Crystal, Symmetry, Case, Functional, Remark, Result
LiTl (110) on YScO3 (100), -, -, ML-r2SCAN+rVV10 with HSE06 band edges, this method failed a lab check, Ec − EF at the interface 2.31 eV
Ge2SeS, "Pmc21, orthorhombic", temperature: 300, ML-r2SCAN+rVV10, -, "lattice contribution to the thermal conductivity at 300 K (directional average, single isotope per element, r2SCAN + BTE) 5.1 W m⁻¹ K⁻¹"
amorphous Si17S83, -, -, ML-r2SCAN+rVV10, a learned potential made the glass, density 2.05 g/cm^3
amorphous Al63W37 oxynitride with 50% N, -, -, ML-r2SCAN+rVV10, a learned potential made the glass, energy of formation -1.91 eV per atom